Predictions of a model fitted to DFT (not calculations):

At the ML-DFT-HSE06 level, CdMn2I6 (P-31m) shows an estimated minimum direct band gap of 3.34 eV. At the ML-DFT-HSE06 level, As₂SnS₄ (R-3m) shows an estimated band-gap energy (incl. SOC) of 0.80 eV. According to ML-r²SCAN+rVV10 and r²SCAN, Ba₁₀Al₃In₂₁As₃₀ (F-43m) has a hole polaron binding energy of 16.4 meV. According to ML-r²SCAN+rVV10, hexagonal NbB₂(0001)/orthorhombic Rh₂S₃(001), fit 2 has a shortest film–substrate distance of 2.38 angstrom. According to ML-r²SCAN+rVV10, MgCd2Be2Se5 (P21) has a net spin moment of 0.000 μ_B/atom. At the ML-DFT-r2SCAN level, AlHf₆N₃ (P2₁/m) shows a (ρλ)_max (worst transport axis) of 49.2 ×10⁻¹⁶ Ω m². At the ML-r²SCAN + SOC level, RbLiBaBr₄ (P2₁/m) shows a spin splitting of the valence band of 0.00 meV. At the ML-r²SCAN+U+rVV10 level, Cr₇CuAt₁₆ (I-43m) shows an estimated minimum direct band gap of 0.38 eV. At the ML-DFT-r2SCAN level, MnCu₄Ti₅ (P31m) shows an ωp,min of 1.76 eV. According to ML-DFT-r2SCAN, KLaHfO4 (P-421m) has an in-plane (ab) electron effective mass of 0.55 m₀. According to ML-DFT-r2SCAN, B₁₁Y₅O₂₄ (P6₃/mmc) (at 300 kelvin) has a median lifetime of heat-carrying phonons of 10.2 ps. According to ML-r²SCAN+U, Tb2CaO4 (P42/ncm) (at 300 K) has a percentage contribution of four-phonon processes to the scattering of heat-carrying phonons of 9.4. At the ML-DFT-r2SCAN level, MgSc₂ZnP₂ (P4mm) shows an ε2^inter(1.25 eV) of 12.3. According to ML-DFT-r2SCAN, CaAg₃Mn₄ (Immm) has an estimated band-gap energy (incl. SOC) of 0.00 eV. According to ML-DFT-r2SCAN, K2RuF6 (P42/mnm) (at 300 K) has an isochoric heat capacity Cv of 2.17 MJ/(m³ K). At the ML-DFT-r2SCAN level, Ca₂CuZn₄Ga₃ (P-4m2) shows an absorptance averaged over the solar spectrum in the opaque limit of 31.8 %. At the ML-DFT-r2SCAN level, Cs₂HgPu₃O₁₂ (C2/m) shows an energy separation to the next valence band of the same spin of 0.331 eV. At the ML-DFT-r2SCAN level, HfMo₂O₈ (C2/c) shows a conduction-band Fröhlich electron–phonon coupling constant of 2.88. According to ML-r²SCAN+rVV10, R-3m RbDyO2(10-14) on P63mc MgTe(11-20), fit 3 has a shortest film–substrate distance of 1.92 angstrom. At the ML-DFT-r2SCAN level, NbAs (Pnma) shows a (ρλ)_max (worst transport axis) of 34.2 ×10⁻¹⁶ Ω m². At the ML-HSE06 + SOC level, the interface of In₀.₉₃₇₅Al₀.₀₆₂₅As₀.₈₇₅Sb₀.₁₂₅ with ZnTe grown on GaSb(001) shows an estimated Eg(In₀.₉₃₇₅Al₀.₀₆₂₅As₀.₈₇₅Sb₀.₁₂₅) of 0.226 eV. According to ML-DFT-r2SCAN, Sr₂Ga₄AuZn₃ (P-4m2) has an ε2^inter(1.25 eV) of 20.1. At the ML-DFT-r2SCAN level, Ca₂CuAs₇ (P4mm) shows a (ρλ)_max (worst transport axis) of 77 ×10⁻¹⁶ Ω m². According to ML-r²SCAN + SOC, CsH19C24O7F (P21) has a spin splitting of the valence band of 0.02 meV.